Estimates, from a fitted model

Columns: ML-estimated forbidden gap [eV]; ML-estimated high-frequency dielectric constant; ML-estimated thermal conductivity [W/m·K]
R32 LiZn2BBr2O3 6.0 2.63 2.3
triclinic Cu3S2Cl2O6 (P-1, triclinic) 3.6 3.29 1.1
Mg4Sb3 0.73 12.4 1.6
LiSc3Cr2O14H6 2.9 3.50 2.6
AgGaS1Se1 2.2 6.3 0.8
Sc2SrSe4 1.8 7.2 1.9
MgLi2SnSe4 2.3 4.84 3.0
Ag2GeSnS4 1.9 7.4 0.37
cubic Ag3SeBr (Pm-3m, cubic) 0.8 6.7 0.34
In5.4Fe0.6TeO12 2.9 4.18 5.3
K8Ce2Br18O53 3.2 3.15 1.2
Y2BaSe4 2.3 6.1 1.5
Ba2Te3 1.2 7.9 0.9
Fe0.95Mn0.0437Co0.0013Mg0.005CO3 3.4 3.29 4.2
Li2Al2Sn0.3Hf0.7Se6 2.2 5.5 1.2
tetragonal BiK9S6 (I4/mcm, tetragonal) 1.9 3.62 0.9